# ML estimates for possibly hypothetical materials (not calculations)

- rhombohedral ordered CdSe0.8S0.2 (11-20) in R3m, rhombohedral: ML-r²SCAN VBM depth below vacuum 6.0 eV
- rhombohedral Fe2Al4WO12 (11-20) in R-3, rhombohedral: ML-r²SCAN VBM depth below vacuum 6.9 eV
- monoclinic LiLaSi10As6O31 (100) in P2_1/c, monoclinic: ML-r²SCAN VBM depth below vacuum 6.8 eV
- Y2ZrGeTe6 in Fdd2, (110) surface: ML-r2SCAN+rVV10 VBM depth below vacuum 5.2 eV
- triclinic Sn3(P2O7)2 (010) in P-1, triclinic: ML-r2SCAN+rVV10 VBM depth below vacuum 7.0 eV
- orthorhombic Rb2CdH4 (010) in Fddd, orthorhombic: ML-r²SCAN VBM depth below vacuum 4.8 eV
- Ca3Ga3Ge2SbS14 in P321, (10-11) surface: ML-PBEsol VBM depth below vacuum 5.9 eV
- orthorhombic SrAg2SiO4 (010) in I222, orthorhombic: ML-r²SCAN VBM depth below vacuum 5.4 eV
- orthorhombic AlTaO4 (041) in Cmce, orthorhombic: ML-r²SCAN VBM depth below vacuum 7.5 eV
- Zn3InP3 in P63/m, (11-20) surface: ML-r²SCAN VBM depth below vacuum 5.0 eV
- trigonal BaGeWO6 (11-22) in P312, trigonal: ML-r²SCAN VBM depth below vacuum 6.9 eV
- NaFe2NO in P4mm, (100) surface: ML-r²SCAN VBM depth below vacuum 3.1 eV
- orthorhombic CrV5F24 (011) in Pmma, orthorhombic: ML-r²SCAN VBM depth below vacuum 8.0 eV
- orthorhombic ordered Ga0.5Al0.5P (010) in Pmc2_1, orthorhombic: ML-r²SCAN VBM depth below vacuum 5.7 eV
- orthorhombic La4FeSb2S10 (110) in Pbcm, orthorhombic: ML-r²SCAN VBM depth below vacuum 4.3 eV
- Rb2InAlF6 in Fm-3m, (111) surface: ML-r²SCAN VBM depth below vacuum 5.1 eV
- Ca5Ge2N6 in C2/m, (11-1) surface: ML-r2SCAN+rVV10 VBM depth below vacuum 3.3 eV
- Cu2Hg3Ga2S2Cl6 in P-1, (001) surface: ML-r²SCAN VBM depth below vacuum 5.8 eV
- rhombohedral NaCrGeSeS3 (0001) in R-3, rhombohedral: ML-r²SCAN VBM depth below vacuum 5.1 eV
- orthorhombic Li2Tl5Ag3Nd2Hg2S14 (100) in C222, orthorhombic: ML-r²SCAN (remark: 4f levels left out) VBM depth below vacuum 5.2 eV
- trigonal ordered Ba2AgAsSe0.5S0.5 (10-10) in P-3m1, trigonal: ML-r2SCAN+rVV10 VBM depth below vacuum 3.3 eV
- cubic Li4Zn2AgSbAs2 (331) in F-43m, cubic: ML-r²SCAN VBM depth below vacuum 3.7 eV
- tetragonal Be2HgAs2 (100) in P-4m2, tetragonal: ML-r²SCAN VBM depth below vacuum 5.0 eV
- Y3BiS6 in P21/m, (001) surface: ML-r²SCAN VBM depth below vacuum 5.7 eV